ML-r2SCAN gives PdW on amorphous HfO2 (remark: a learned potential made the glass; this method failed a lab check) an effective work function of 4.29 eV.

ML-RPBE gives the (010) face of monoclinic Y5InTe5 (C2/m, #12) a hydrogen adsorption energy calculated with the RPBE functional of 0.10 eV.

ML-r2SCAN gives the (11-26) face of rhombohedral HfTi4Mn2 (R-3m, #166) a surface energy σ of 1.94 J m-2.

ML-r²SCAN+rVV10 with HSE06 band edges predicts that Fm-3m AgCl(110) on R-3m Al4C3(0001) has a valence band offset (film relative to the substrate) of -1.22 eV.

ML-DD-RSH-CAM gives Au on Cd's site in Ca2CdAs2 (Cmc21) (remark: further charges may be stable) a (0/1−) CTL above the VBM of 0.28 eV.

ML-PBEsol gives the (100) face of cubic CsPd2 (Fd-3m, #227) an E_vac − EF of 2.74 eV.

ML-r2SCAN predicts that Ba2BiCdO6 (R-3) has a shear modulus of elasticity of 36.0 GPa.

ML-r²SCAN+rVV10 predicts that Bi (0001) in contact with LaInO3 (001) (remark: this method failed a lab check) has a reversible work per unit area to separate the interface into two free surfaces of 0.46 J m-2.

ML-r²SCAN+rVV10 with HSE06 band edges predicts that Al (001) in contact with YVO4 (100) has an n-type Schottky barrier of 0.25 eV.

ML-r2SCAN gives rhombohedral YGaF6 (R-3m, #166) a predicted band gap of 7.20 eV.

ML-r2SCAN predicts that the (001) face of monoclinic Ag2B2SeS3 (C2, #5) has a valence band maximum below the vacuum level of 5.58 eV.

ML-r²SCAN+rVV10 gives amorphous 24.8Ta2O5–33.6ZrO2–32.2WO3–9.4Y2O3 (mol%) (remark: a learned potential made the glass) a Young's modulus of 79 GPa.

ML-r²SCAN+rVV10 with HSE06 band edges predicts that Ce (001) in contact with LaAlO3 (10−10) has an n-type Schottky barrier of 1.03 eV.

an ML model of a learned potential gives amorphous As27Sb12Se61 a density (d) of 4.53 g/cm^3.

ML-r2SCAN predicts that an amorphous SiO2/HfO2 gate stack with GeO_x dipole layer (remark: a learned potential made the glass; this method failed a lab check; the HfO2 is largely crystalline) has a Vth change of -0.060 V.

ML-r²SCAN+rVV10 with HSE06 band edges predicts that the GeF2 (101) (P212121)/Ca2Pt3O8 (0001) (R-3m) heterojunction has a valence band offset (film relative to the substrate) of -1.12 eV.

ML-HSE06 with spin–orbit coupling gives the junction between In0.125Al0.625Ga0.25As0.25Sb0.75 and AlSb, coherently strained to (001)-oriented In0.375Ga0.625As (remark: this method failed a lab check) a conduction band offset (second layer relative to the first layer) of -0.19 eV.

ML-r2SCAN predicts that the Pt–Ga antisite pair in trigonal Zr2AlGaPt2 (P-3, #147) (charge: 0) has an E_f (close antisite pair) of 1.51 eV.

ML-r2SCAN predicts that BaIn3Sn4Bi (P-1) has a predicted band gap of 0.00 eV.

ML-r2SCAN gives hexagonal Cd2SbC (P63/mmc, #194) an incompressibility of 67 GPa.

ML-r²SCAN with HSE06 band edges gives Pd on O's site in LaSbO4 (P21/c) (remark: further charges may be stable) a (0/1−) CTL above the VBM of 3.27 eV.

ML-r2SCAN predicts that tetragonal Fe3AuMg4 (P4/mmm, #123) has a formation enthalpy of 0.01 eV atom⁻¹.

ML-r2SCAN gives tetragonal LaMgAs2 (P4/nmm, #129) a predicted band gap of 0.00 eV.

ML-RPBE gives the (012) face of monoclinic Sc3SiSb (Pm, #6) a hydrogen adsorption energy calculated with the RPBE functional of -0.97 eV.